# Approximate values from a learned model for real and hypothetical materials

Compound; Space group; System; Method; Result
LaNbO₄; I4₁/a; (001)-oriented surface; ML-BEEF-vdW, on RPBE's structures; ΔE_ads of H* (DFT, BEEF-vdW) 1.3 eV
Pd₃C₂; P1̄; (101̄)-oriented surface; an ML model of the study of adsorption in HSE06+D4 (starting from r2SCAN's structures); ΔE_F* (HSE06+D4) -0.5 eV